A fitted model's guesses.

At the ML-r2SCAN meta-GGA level, Ni2TePd10Ru4 (Pm) shows a unscreened plasma energy of free electrons of 3.1 eV.
According to ML-r2SCAN meta-GGA, InPd5SrP2 (No. 123) has a unscreened plasma energy of free electrons of 3.8 eV.
According to ML-r2SCAN meta-GGA, AuGa (Fddd) has a unscreened plasma energy of free electrons of 6.8 eV.
According to ML-r2SCAN meta-GGA, Y5P2Ir (No. 55) has a unscreened plasma energy of free electrons of 2.0 eV.
At the ML-r2SCAN meta-GGA level, Ta6VNi2Rh5 (Pbam) shows a unscreened plasma energy of free electrons of 3.6 eV.
According to ML-r2SCAN meta-GGA, In2Ag2MgGa (No. 164) has a unscreened plasma energy of free electrons of 7.7 eV.
At the ML-r2SCAN meta-GGA level, HfGaGe (Imma) shows a unscreened plasma energy of free electrons of 4.8 eV.
According to ML-r2SCAN meta-GGA, RhNi2Re2V4Ti6 (No. 8) has a unscreened plasma energy of free electrons of 2.7 eV.